Machine-learning estimates for possibly hypothetical materials (not simulated directly)

crystal  space group  theory  estimated band gap [eV]
Cu2CdSiSe4  P-42m  ML-DFT-HSE06  1.37